Values estimated by a neural network for possibly hypothetical materials (not calculations)

With ML-r2SCAN with HSE06 band edges, we obtain for As on Te's site in Zn3Al2Te6 in C2 (remark: further charges may be stable) a (-1/0) level relative to the valence band maximum of 0.22 eV. With ML-DFT-r2SCAN, we obtain for YZr4N2 in P-62m a formation energy from the elements of -1.10 eV/atom. Calculations on Ge2WO5 in Immm with ML-r2SCAN+U and HSE06 yield a total (electronic + ionic) dielectric constant of 33.8. With ML-r2SCAN+rVV10 with HSE06 band edges, we obtain for a tetragonal AuI(001)/hexagonal MoS2(0001) heterostructure a VBM of AuI relative to MoS2 of 0.41 eV. Calculations on a TaNi2Ga contact to ZnO(0001) with ML-r2SCAN with HSE06 band edges (remark: this method failed a lab check) yield a barrier height ΦBn of -0.74 eV. With ML-DD-RSH-CAM, we obtain for the bromine self-interstitial in Li7GaCu2Br4Cl8 in P-42c (remark: further charges may be stable) a (-1/0) level relative to the valence band maximum of 3.09 eV. Calculations on an IrO2 contact to Si(100), with interfacial Li with ML-DFT-r2SCAN yield a γ_int of -4.41 J/m^2. Calculations on CaIr4Sn8 in I4/mmm with ML-DFT-r2SCAN yield a formation energy from the elements of -0.29 eV/atom.